Estimates, from a fitted model

Columns: ML-estimated formation enthalpy [eV/atom]; ML-estimated atomic volume [Å³ per atom]; ML-estimated Debye temperature [K]; ML-estimated Young's modulus [GPa]; ML-estimated highest phonon frequency [meV]
SnAgF<sub>3</sub> -1.86 16.52 170 26.0 55.1
Ni<sub>7</sub>Pt<sub>3</sub> -0.09 12.33 350 215 33.4
Mg<sub>3</sub>WO<sub>6</sub> -2.79 10.55 550 213 105
LiIrPb<sub>3</sub>O<sub>6</sub> -1.21 14.34 230 80 87.3
LaGa<sub>2</sub>I<sub>9</sub> -0.97 42.3 110 16.9 27.8
ScRh<sub>2</sub> -0.66 16.02 350 200 35.6
Zn<sub>0.48</sub>Co<sub>0.52</sub>O -1.52 10.36 480 162 67.1
V<sub>4</sub>Sn -0.15 14.78 400 174 34.8
Ni(GaH<sub>4</sub>)<sub>2</sub> 0.04 10.97 280 26.3 286
Ce<sub>2</sub>SrP<sub>3</sub> -1.56 26.1 290 95 36.1
Cs<sub>3</sub>LiS<sub>2</sub> -1.32 34.1 150 22.2 41.3
La<sub>5</sub>W<sub>4</sub>O<sub>16</sub> -3.00 13.27 380 167 93.7
LiH<sub>2</sub>BrO<sub>3</sub> -0.81 11.94 280 31.8 258
Ce1 Fe8 Si5 -0.44 12.89 500 232 54.7
Ho<sub>5</sub>Mg<sub>24</sub> -0.05 24.6 310 55 34.7
GaOF -2.61 10.78 530 181 94.6
RhTl<sub>2</sub> -0.07 21.3 170 75 21.1
Rb<sub>2</sub>BeCl<sub>4</sub> (Pnma, no. 62) -2.12 28.5 180 18.5 67.9
Ga<sub>3</sub>Te -0.22 23.5 220 58 25.5
Ho7Co6Ge23 (P-3m1) -0.54 17.62 320 138 35.7
SrTaN2 (R-3m) -1.50 13.10 470 320 75.9
FeH6SeO7 -1.09 9.69 370 46.9 350
K<sub>2</sub>NaSmCl<sub>6</sub> -2.41 29.2 210 25.2 33.9
Rb<sub>2</sub>CdBr<sub>4</sub> -1.67 36.6 130 16.6 21.5
Yb<sub>2</sub>Sn<sub>2</sub>S<sub>7</sub> -1.26 22.5 260 70 43.2
Ag<sub>2</sub>Te<sub>2</sub>O<sub>7</sub> (P-1, no. 2) -0.83 13.39 270 70 92.2
CaO2 (I4/mmm) -2.25 12.08 540 134 113
Hf<sub>3</sub>SiO<sub>8</sub> -3.67 10.72 480 235 111
Au<sub>2</sub>H<sub>3</sub>N<sub>11</sub> 0.52 12.74 180 16.9 390
K<sub>3</sub>Ga<sub>2</sub>Cl<sub>9</sub> -1.82 28.6 170 15.1 47.0
Sc<sub>4</sub>Sb<sub>3</sub>HO<sub>14</sub> -2.71 11.24 570 228 149
Zn<sub>0.8</sub>Co<sub>0.2</sub>S<sub>0.89</sub> -0.88 19.16 330 84 45.1